At the ML-r²SCAN+U level, Ni2ScAsO6 (space group P1) (remark: without LO-TO splitting) shows a highest Γ-point phonon frequency of 711 1/cm.

At the ML-r²SCAN+U level, Zn7Ni8PdO16 (space group R-3m) (remark: without LO-TO splitting) shows a highest Γ-point phonon frequency of 591 1/cm.

At the ML-r²SCAN+U level, Mo1 Se5 U1 (space group Pcca, No. 54) (remark: without LO-TO splitting) shows a highest Γ-point phonon frequency of 293 1/cm.

At the ML-r²SCAN+rVV10 level, Sb8O8BrCl3F4 (space group P-1) (remark: without LO-TO splitting) shows a highest Γ-point phonon frequency of 756 1/cm.

According to ML-r2SCAN meta-GGA, B6 H6 K2 (space group Fm-3m, No. 225) (remark: without LO-TO splitting) has a highest Γ-point phonon frequency of 2604 1/cm.

According to ML-r2SCAN meta-GGA, As4 Au1 Cu2 In1 (space group I-42m, No. 121) (remark: without LO-TO splitting) has a highest Γ-point phonon frequency of 226 1/cm.

According to ML-r²SCAN+U, BaCo2F6 (space group P-31m) (remark: without LO-TO splitting) has a highest Γ-point phonon frequency of 442 1/cm.

According to ML-r²SCAN+U, Mg3NiO4 (space group R-3m) (remark: without LO-TO splitting) has a highest Γ-point phonon frequency of 613 1/cm.

At the ML-r²SCAN+rVV10 level, ordered MgS0.25Se0.75 (space group Amm2, No. 38) (remark: without LO-TO splitting) shows a highest Γ-point phonon frequency of 347 1/cm.

At the ML-PBEsol+U level, Mg3 O7 W2 (space group Fmmm, No. 69) (remark: without LO-TO splitting) shows a highest Γ-point phonon frequency of 749 1/cm.

At the ML-r2SCAN meta-GGA level, Fe2 Sn1 (space group P-3m1, No. 164) (remark: without LO-TO splitting) shows a highest Γ-point phonon frequency of 245 1/cm.

At the ML-r2SCAN meta-GGA level, Pd1 Ra3 Se1 Te3 (space group P42/m, No. 84) (remark: without LO-TO splitting) shows a highest Γ-point phonon frequency of 177 1/cm.

At the ML-r2SCAN meta-GGA level, C3 N6 Sc2 (space group R-3c, No. 167) (remark: without LO-TO splitting) shows a highest Γ-point phonon frequency of 2193 1/cm.

At the ML-r2SCAN meta-GGA level, K4Ag6BaF24 (space group P1) (remark: without LO-TO splitting) shows a highest Γ-point phonon frequency of 611 1/cm.

At the ML-PBEsol+U level, As4 Na1 O14 Ru2 (space group C2, No. 5) (remark: without LO-TO splitting) shows a highest Γ-point phonon frequency of 914 1/cm.

At the ML-r²SCAN+rVV10 level, Ag2 Ga2 Se3 Te1 (space group C2, No. 5) (remark: without LO-TO splitting) shows a highest Γ-point phonon frequency of 244 1/cm.

According to ML-r²SCAN+rVV10, Ge1 K4 Te4 (space group P-43n, No. 218) (remark: without LO-TO splitting) has a highest Γ-point phonon frequency of 216 1/cm.

According to ML-r2SCAN meta-GGA, C3 Ca3 Te1 (space group Cmcm, No. 63) (remark: without LO-TO splitting) has a highest Γ-point phonon frequency of 1677 1/cm.

At the ML-r²SCAN+rVV10 level, Nb1 S5 Sb2 W2 (space group R3m, No. 160) (remark: without LO-TO splitting) shows a highest Γ-point phonon frequency of 426 1/cm.

At the ML-r2SCAN meta-GGA level, Cr3Al2Si4 (space group Cmcm) (remark: without LO-TO splitting) shows a highest Γ-point phonon frequency of 506 1/cm.

At the ML-r2SCAN meta-GGA level, Ag1 S6 Sb5 Se4 Ti1 (space group P-1, No. 2) (remark: without LO-TO splitting) shows a highest Γ-point phonon frequency of 344 1/cm.

According to ML-r²SCAN+rVV10, Ag2 Ba6 S1 Si7 Te5 (space group Cmc21, No. 36) (remark: without LO-TO splitting) has a highest Γ-point phonon frequency of 466 1/cm.

At the ML-r²SCAN+U level, Hf2 O6 W1 (space group C2/m, No. 12) (remark: without LO-TO splitting) shows a highest Γ-point phonon frequency of 772 1/cm.

At the ML-r²SCAN+U level, Ta4Zn9TeO22 (space group P4/mmm) (remark: without LO-TO splitting) shows a highest Γ-point phonon frequency of 862 1/cm.